The (131) face of yttrium rhodium germanide (YRhGe2) in #63 was studied in ML-RPBE, where its E_ads of CO (RPBE) equals -1.11 eV.

Within ML-r2SCAN+rVV10, melt-quenched amorphous Zr28Ge5.3O66.7 (remark: a learned potential made the glass) is found to have a Young's modulus of elasticity of 129 GPa.

Within ML-HSE06 + SOC, Al0.125Ga0.875As0.125P0.875/Zn0.875Cd0.125S0.1875Se0.8125, pseudomorphic on GaAs(001) (remark: this method failed a lab check) is found to have a band offset VBM(first layer) − VBM(second layer) of 0.64 eV.

a-NiZrTaB (atomic ratio Ni:Zr:Ta:B = 53:20:13:14) was studied in ML-r2SCAN (remark: a learned potential made the glass), where its mass density equals 9.40 g cm⁻³.

Cu5F26Fr3Ni3V2 in #1 was studied in ML-r2SCAN+U, where its predicted band gap equals 0.55 eV.

Within ML-r2SCAN on a learned potential's paths, tungsten hopping between interstitial positions in hafnium tungsten telluride (Hf2WTe2) in #139 (path: the easiest) is found to have a migration barrier of 1.10 eV.

C9Sb8W in #160 was studied in ML-r2SCAN, where its predicted band gap equals 0.00 eV.

The (10-16) face of palladium platinum selenide (PdPt2Se3) in #194 was studied in ML-r2SCAN+rVV10, where its γ_surf equals 0.84 J/m^2.

Within ML-r2SCAN+rVV10, amorphous Ge38P9Se32Sn21 (remark: a learned potential made the glass) is found to have a Young's modulus of elasticity of 38.7 GPa.

Os3Ir on amorphous Al2O3 was studied in ML-r2SCAN (remark: a learned potential made the glass; this method failed a lab check), where its Φm,eff equals 4.70 eV.

Fr3CsAcIn2I6Cl9 in R3 was studied in ML-r2SCAN+rVV10, where its electron effective mass m* equals 1.28 m₀.

Within ML-r2SCAN+rVV10, thallium yttrium gold sulfide (Tl2YAuS3) in #15 is found to have a B0 of 36.9 GPa.

AsCaCsS4 in #11 was studied in ML-r2SCAN and r2SCAN+rVV10, where its static εr equals 7.9.

Within ML-r2SCAN with HSE06 band edges, the Zn(Ge) defect in GeS27Zn26 in #216 (remark: further charges may be stable) is found to have a trap level Et − Ev (0/+1) of 0.16 eV.

the AuIn2(111)–single-layer Sb2Te3 interface was studied in ML-r2SCAN+rVV10, where its unrelaxed work of adhesion equals 0.51 J/m^2.

BeB2ON2 in Cmc21 was studied in ML-HSE06 (remark: without LO-TO splitting), where its maximum zone-center phonon frequency (no LO-TO splitting) equals 1150 cm-1.

Br on Se's site in GaSe in R3m was studied in ML-HSE06 (remark: further charges may be stable), where its trap level Et − Ev (0/+1) equals 1.30 eV.

Na and W on each other's sites in sodium tungsten oxide (Na4WO5) in #14 (charge: 0) was studied in ML-r2SCAN, where its antisite pair formation energy (nearby sites) equals 3.54 eV.

Within ML-RPBE, the (010) face of Fe-Pd compound Fe5Pd3 in #65 is found to have a γ_surf of 1.47 J/m^2.

The Al(Hf) defect in α-BaHfO8P2 was studied in ML-DD-RSH-CAM (remark: further charges may be stable), where its trap level Et − Ev (0/+1) equals 1.74 eV.

Within ML-HSE06 + SOC, GaAs0.625P0.375/ZnSe0.75Te0.25 on InP(110) (remark: this method failed a lab check) is found to have a band offset VBM(first layer) − VBM(second layer) of 0.57 eV.

osmium iron antimonide (Os2FeSb) in #225 was studied in ML-r2SCAN, where its B0 equals 248 GPa.

Within ML-r2SCAN, the Zr-Zn-Ga-Pd compound ZrZnGa4Pd10 in #123 is found to have an electrical resistivity at 300 K of 20.9 micro-ohm cm.

Be7Cu16Si7SnTe32Zn in #8 was studied in ML-HSEsol, where its E_form equals -0.24 eV per atom.

KAl3InN7 in P-1 was studied in ML-r2SCAN, where its predicted band gap equals 2.44 eV.

K2S6TeY2 in #12 was studied in ML-r2SCAN, where its effective mass of a hole (m*h) equals 2.02 m₀.

In and Ni on each other's sites in In4Mg2Ni4Rh2Sc7 in #164 (charge: 0) was studied in ML-r2SCAN, where its antisite pair formation energy (nearby sites) equals 0.91 eV.

yttrium iridium antimonide (Y5IrSb2) in #62 was studied in ML-r2SCAN+rVV10, where its E_form equals -1.05 eV per atom.

Mg5MnInGaNi2Sn in C2 was studied in ML-r2SCAN, where its E_form equals -0.18 eV per atom.

Within ML-r2SCAN, melt-quenched amorphous Si16.3Mg14.7Al8.7O60.3 (remark: a learned potential made the glass) is found to have a dielectric constant κ (static) of 7.00.

Al0.125Ga0.875As0.0625P0.9375/Ga0.3125Al0.6875As, pseudomorphic on GaAs(001) was studied in ML-HSE06 + SOC (remark: this method failed a lab check), where its band offset CBM(second layer) − CBM(first layer) equals 0.24 eV.

GaSb0.625As0.375/Mg0.75Cd0.25S, pseudomorphic on InP(001) was studied in ML-HSE06 + SOC (remark: this method failed a lab check), where its band offset VBM(first layer) − VBM(second layer) equals 2.43 eV.